A fitted model's guesses for known or invented materials

film of cubic MgAu(111) on KRhO2(0001) [R-3m] by ML-r²SCAN+rVV10 (remark: this method failed a lab check) → interfacial work of separation 0.63 J/m²
film of cubic PrMg2(111) on tetragonal magnesium hydride (110), coincidence cell 2 by ML-r²SCAN+rVV10 (remark: this method failed a lab check) → interfacial work of separation 1.19 J/m²